Estimates from a network trained on simulations for known or invented materials (not first-principles results).

Compound & Space group & Theory & Remark & Highest zone-center phonon frequency [cm-1] \\
\hline
Ga$_2$Se$_6$Zn$_3$ & No. 5 & ML-r²SCAN+rVV10 & without LO-TO splitting & 260 \\
Ca$_7$F$_{16}$Gd & No. 187 & ML-PBEsol+U & without LO-TO splitting & 434 \\
FrRbS & No. 166 & ML-r²SCAN & without LO-TO splitting & 176 \\
CuC$_3$NH$_4$F & No. 2 & ML-r²SCAN+rVV10 & without LO-TO splitting & 3238 \\
MnFe2Sb2(CrO4)6 & R-3 & ML-r²SCAN+U & without LO-TO splitting & 856 \\
PtAgDy$_3$S$_7$ & P6$_3$ & ML-r²SCAN & without LO-TO splitting & 381 \\
AgZn2InSb4 & I-42m & ML-r²SCAN & without LO-TO splitting & 185 \\
MoCoBa$_2$O$_6$ & P$\bar{1}$ & ML-r²SCAN+U & without LO-TO splitting & 783 \\
Cl$_3$CsCu & No. 178 & ML-r²SCAN+rVV10 & without LO-TO splitting & 299 \\
AuCdInS$_3$ & No. 160 & ML-HSEsol & without LO-TO splitting & 388 \\
Ga$_4$HgP$_4$Se & No. 160 & ML-r²SCAN & without LO-TO splitting & 380 \\
O$_9$P$_3$Sn & No. 188 & ML-r²SCAN & without LO-TO splitting & 1311 \\